{"formula": "trigonal Pb₂ZrGeO₆", "sg": "#164", "xc": "ML-r²SCAN", "modulus of rigidity [GPa]": 61}
{"formula": "trigonal SrMg₂As₂", "sg": "#164", "case": "(10-11)-oriented surface", "xc": "ML-r2SCAN+rVV10", "γ_surf [J/m2]": 0.68}
{"formula": "orthorhombic PtSi(100) on top of hexagonal Pd₂Si(10-10)", "xc": "ML-r2SCAN+rVV10", "remark": "this method failed a lab check", "work of interfacial separation [J/m2]": 3.15}
{"formula": "orthorhombic Lu₈Cd₄SnGe₇", "sg": "#35", "xc": "ML-r²SCAN", "formation energy [eV per atom]": -0.67}
{"formula": "CsAu5", "sg": "P6/mmm", "xc": "ML-GGA-PBEsol", "electrical resistivity at 300 K [μΩ-cm]": 15.6}
{"formula": "Na2CrInAs2P2S14", "sg": "C2", "xc": "ML-HSE", "predicted bandgap [eV]": 2.89}
{"formula": "monoclinic Cu₂ZnSiTe₂S₂", "sg": "#5", "case": "Al-for-Zn substitution", "xc": "ML-r2SCAN with HSE06 band edges", "remark": "further charges may be stable", "(0/+) thermodynamic transition level above the valence band edge [eV]": 1.54}
{"formula": "hexagonal Mg₆RuTe₂", "sg": "#189", "case": "neutral Ru vacancy, in the ruthenium-rich limit", "xc": "ML-r²SCAN", "formation energy E_f [eV]": 0.98}
{"formula": "cubic MnTeS", "sg": "#198", "case": "temp. 300 K", "xc": "ML-r²SCAN", "isotopically pure κph [W/m-K]": 2.82}
{"formula": "cubic Ra₂PdHfO₆", "sg": "#225", "case": "(100)-oriented surface", "xc": "ML-r2SCAN+rVV10", "IP [eV]": 3.85}
{"formula": "InAsP (25% P)/HgMgSe (6.25% Hg), (001) orientation, at the in-plane lattice constant of InAs", "xc": "ML-HSE06+SOC", "remark": "this method failed a lab check", "conduction band offset ΔEc (positive if lower in InAs₀.₇₅P₀.₂₅) [eV]": 1.00}
{"formula": "cubic Sc₂Si₂O₇", "sg": "#227", "case": "Zr-for-Sc substitution, optimal growth conditions for forming the defect", "xc": "ML-r2SCAN with HSE06 band edges", "remark": "further charges may be stable", "ΔHf (EF = E_VBM + Eg/2) [eV]": -0.21}
{"formula": "Ce3GeN", "sg": "P-421m", "case": "Ce and Ge on each other's sites, charge: 0", "xc": "ML-r²SCAN", "formation energy of a close antisite pair [eV]": 4.31}
{"formula": "orthorhombic Rh₆AuZn₅", "sg": "#71", "xc": "ML-r²SCAN", "free-carrier plasma frequency [eV]": 5.18}
{"formula": "HgMgSe (43.75% Hg)/AlAsSb (81.25% Sb), (001) orientation, at the in-plane lattice constant of AlSb", "xc": "ML-HSE06+SOC", "remark": "this method failed a lab check", "conduction band offset ΔEc (positive if lower in Hg₀.₄₃₇₅Mg₀.₅₆₂₅Se) [eV]": 1.05}
{"formula": "tetragonal RbAlF₄(001) on top of monoclinic ZrSe₃(001)", "xc": "ML-r2SCAN+rVV10", "remark": "this method failed a lab check", "work of interfacial separation [J/m2]": 0.19}
{"formula": "amorphous Zr44Fe32La24 oxide", "xc": "ML-r2SCAN+rVV10", "remark": "a learned potential made the glass", "ρ [g/cc]": 5.63}
{"formula": "tetragonal TiTaMnRu", "sg": "#99", "xc": "ML-r²SCAN", "formation energy [eV per atom]": -0.45}
{"formula": "ZrO₂-Sc₂O₃-TiO₂-SiO₂ glass (22 mol% Sc₂O₃, 17.1 mol% TiO₂ and 14.6 mol% SiO₂, balance ZrO₂)", "xc": "ML-r2SCAN+rVV10", "remark": "a learned potential made the glass", "elastic modulus (E) [GPa]": 126}
{"formula": "orthorhombic Nb₃GaCu₂S₄O₁₉", "sg": "#65", "xc": "ML-r²SCAN", "electron effective mass m* [m_e]": 4.1}
{"formula": "InAl26P27", "sg": "F-43m", "case": "Cu on Al's site, in the growth that favours it most", "xc": "ML-r2SCAN+rVV10 with HSE06 band edges", "remark": "further charges may be stable", "ΔHf (EF = E_VBM + Eg/2) [eV]": 1.61}
{"formula": "orthorhombic Sr₂GeSe₄", "sg": "#40", "case": "N-for-Se substitution", "xc": "ML-r2SCAN+rVV10 with HSE06 band edges", "remark": "further charges may be stable", "(-/0) thermodynamic transition level above the valence band edge [eV]": 0.83}
{"formula": "Ru2InSb5", "sg": "Pnma", "xc": "ML-HSE", "predicted bandgap [eV]": 0.15}
{"formula": "NbAg2", "sg": "Cmme", "xc": "ML-r²SCAN", "free-carrier plasma frequency [eV]": 5.62}